Task: estimate the ML-r²SCAN+rVV10 result for Ba2SiTeSe5 (Cmc21).
Answer: highest plasma frequency 4.63 eV

Task: estimate the ML-DFT-r2SCAN result for orthorhombic palladium diarsenide (PdAs2) (Cmce).
Answer: interband ε2 (1.5 eV) 29.5

Q: What does ML-DFT-r2SCAN give for hexagonal Ba5In5Sn (P-6m2)?
A: The interband ε2 (1 eV) is 25.7.

Q: What does ML-DFT-r2SCAN give for tetragonal MnFeSn4 (P4/nbm)?
A: The least unscreened plasma energy over polarisations is 2.93 eV.

Q: What does ML-DFT-r2SCAN give for orthorhombic La24Y14Mg3In2Ru (Amm2)?
A: The reflectance (450 nm) is 60.6 %.

Q: What does ML-DFT-r2SCAN give for LaZrGa (C2/m)?
A: The resistivity times mean free path along best axis is 18.3 ×10⁻¹⁶ Ω m².

Q: What does ML-r²SCAN+rVV10 give for a Ba3As2O8(01-12)/BaAgP(10-10) junction?
A: The interface dipole is -0.94 eV.

Task: estimate the ML-r²SCAN+rVV10, against HSE06's band edges result for interstitial O in In4SbAs3 (P-43m).
Answer: defect's deepest level, from the nearer band edge 0.075 eV